Within ML-r²SCAN+rVV10, GaS (0001)/Bi<sub>2</sub>O<sub>2</sub>Te (112) (remark: this method failed a lab check) is found to have an ideal work of separation of 0.3 J/m².

Within ML-r²SCAN+rVV10, K<sub>2</sub>NbVN<sub>4</sub> (C222<sub>1</sub>) is found to have an effective mass of holes of 1.2 m0.

Within ML-DFT-r2SCAN, amorphous Zr–Ti–Bi–O (20.6 at.% Zr, 7.6 at.% Ti, 6.2 at.% Bi and 65.6 at.% O) (remark: a learned potential made the glass) is found to have a zero-frequency dielectric constant of 26.

Within ML-r²SCAN+rVV10 with HSE06 band edges, P-4m2 InGaP2(100) [zincblende (110)] on Fd-3m MgSc2S4(100) is found to have a valence band offset E<sub>v</sub>(InGaP<sub>2</sub>) − E<sub>v</sub>(MgSc<sub>2</sub>S<sub>4</sub>) of 1.5 eV.

Within ML-DFT-r2SCAN, Ge and C on each other's sites in C3Ge (Pm-3n) (charge: 0) is found to have an E<sub>f</sub> (close antisite pair) of 2.8 eV.

Tb<sub>3</sub>Eu<sub>3</sub>Lu<sub>2</sub>O<sub>12</sub> (Cmc2<sub>1</sub>) was studied in ML-r²SCAN, quasi-harmonic to first order, where its direction-averaged linear expansion coefficient α<sub>L</sub>(300 K) computed with the r2SCAN functional equals 8 ×10⁻⁶ K⁻¹.

Pr<sub>0.7</sub>P<sub>0.3</sub>O<sub>1.31</sub>N<sub>0.33</sub> on a GaN substrate was studied in ML-r²SCAN with hybrid band edges (remark: a learned potential made the glass; this method failed a lab check; 4f levels left out), where its conduction-edge offset (Pr<sub>0.7</sub>P<sub>0.3</sub>O<sub>1.31</sub>N<sub>0.33</sub> minus GaN) equals 2.0 eV.

TlCdB<sub>5</sub>O<sub>10</sub> (P2<sub>1</sub>/c) was studied in ML-DFT-r2SCAN (remark: without LO-TO splitting), where its highest-frequency Γ mode without LO–TO splitting equals 1391 cm-1.

Within ML-DFT-r2SCAN, Al and Si on each other's sites in LiSi2Al(DyO3)4 (C2) (charge: 0) is found to have an E<sub>f</sub> (close antisite pair) of 1.1 eV.

Within ML-DFT-r2SCAN, AgSeO4 (C2/c) is found to have an effective mass of holes of 4 m0.

Within ML-DFT-r2SCAN, Ba2Zn2Al (C2/m) is found to have a formation energy of -0.2 eV per atom.

Im-3m Na(110) on R-3m Bi(0001) was studied in ML-r²SCAN+rVV10 (remark: this method failed a lab check), where its ideal work of separation equals 0.7 J/m².

IrO<sub>2</sub> (100) (rutile type) with a Pb (111) overlayer was studied in ML-r²SCAN+rVV10 (remark: this method failed a lab check), where its ideal work of separation equals 1.9 J/m².

Within ML-HSE06 + SOC, Si0.15625Ge0.71875Sn0.125/Si0.40625Ge0.59375 on Si(001) (remark: this method failed a lab check) is found to have a conduction band offset E<sub>c</sub>(Si<sub>0.40625</sub>Ge<sub>0.59375</sub>) − E<sub>c</sub>(Si<sub>0.15625</sub>Ge<sub>0.71875</sub>Sn<sub>0.125</sub>) of 0.0 eV.

Within ML-DFT-HSE06, Ba14Sr2La8ScPa7O47 (P-1) is found to have an estimated electronic band gap of 5.1 eV.

Within ML-r²SCAN+U+rVV10 and HSE06, YBi<sub>11</sub>W<sub>4</sub>Te<sub>4</sub>O<sub>42</sub> (P1) is found to have an optical dielectric constant of 5.2.